Predictions of a model fitted to DFT for materials that may not exist (not simulated directly)

| Crystal | Space group | System | Functional | Remark | Result |
|---|---|---|---|---|---|
| Cu2GaNdO7Sr2 | Ima2, no. 46 | - | ML-DFT-r2SCAN | - | elastic constant (C13) 76 GPa |
| amorphous Zn68In20Sn12 oxide | - | - | ML-r²SCAN+rVV10 | a learned potential made the glass | mean bond length 2.041 Å |
| NdPoF | P4/nmm | at 300 K | ML-DFT-r2SCAN | - | four phonon percent of heat carrying phonons scattering 8.8 |
| HfLa3N3 | Pm-3m | - | ML-DFT-r2SCAN | - | cohesive energy 6.04 eV/atom |
| SnPu2O6 | P321 | at 300 K | ML-r²SCAN+U | - | lattice thermal conductivity in 100 nm grains 3.67 W/(m K) |
| Y$_6$ZnSe$_3$S$_2$ | No. 12 | - | ML-DFT-r2SCAN | - | resistivity times mean free path along worst axis 30.4 ×10⁻¹⁶ Ω m² |
| Ni$_4$Sn$_3$Te$_4$Pd$_{19}$ | No. 160 | - | ML-DFT-r2SCAN | - | sunlight absorbed by an opaque piece 36.6 % |
| CrSc$_6$Se$_3$S$_2$ | No. 12 | - | ML-DFT-r2SCAN | - | elastic constant (C11) 149 GPa |
| LiMgVF6 | P42nm | - | ML-r²SCAN+U shifted to the HSE06 gap | - | onset of direct absorption at 10 per μm 7.71 eV |
| MnIr$_2$Al$_4$ | No. 166 | - | ML-DFT-r2SCAN | - | interband ε2 (0.5 eV) 35.1 |
| SrAgP | P21/m | - | ML-DFT-r2SCAN | - | r2SCAN gap without the coupling 0.32 eV |
| Mo$_5$In$_4$Al | No. 123 | - | ML-DFT-r2SCAN | - | bulk over shear modulus 2.19 |